ML estimates for materials that may not exist (not calculations)

Compound, Symmetry, Case, Method, Remark, Result
tetragonal Cd1 Mn1 Te4 Zn2(102) surface, "I-42m, no. 121", -, ML-r²SCAN+rVV10, -, surface energy 0.42 J/m2
Ba3SeS, P21/m, -, ML-HSE06, -, estimated band gap 0.00 eV
monoclinic C4H6N4, "C2/c, no. 15", temperature: 300 K, ML-r2SCAN, -, isotopically pure lattice thermal conductivity 2.81 W/(m K)
triclinic C26H38CuN4O8, "P1, no. 1", -, ML-r²SCAN+rVV10, -, shear modulus 6.0 GPa
rhombohedral As1 Ba1 Cd1 F1, "R3, no. 146", -, ML-r2SCAN, -, electronic permittivity 7.05
Cc Cu2SiS3(010) on Fm-3m KI(100), -, -, ML-r²SCAN+rVV10 with HSE06 band edges, -, valence offset (film less substrate) 0.90 eV
orthorhombic Bi1 C1 Ti2, "Pmmn, no. 59", -, ML-r²SCAN+rVV10, -, plasma frequency 4.09 eV
MgCa2PN, P4/mmm, -, ML-r2SCAN, -, hole mass 0.37 m_e
SrAl12Sb6Te10, I-43m, -, ML-r²SCAN+rVV10, -, shear modulus 20.7 GPa
tetragonal Pt2 Sb1 Sm5, "I4/mcm, no. 140", -, ML-r2SCAN, -, shear modulus 22.0 GPa
amorphous Si82Sn10Sr8 oxide, -, -, ML-r²SCAN with HSE06's shift, a learned potential made the glass; this method failed a lab check, estimated Tauc gap 5.28 eV
β-Al1.5In0.25Ga0.25O3/β-Al0.75In0.5Ga0.75O3 on β-Al0.75In0.5Ga0.75O3(001), -, -, an ML model of a dielectric-dependent hybrid+SOC, this method failed a lab check, hole barrier from the first layer into the second -0.32 eV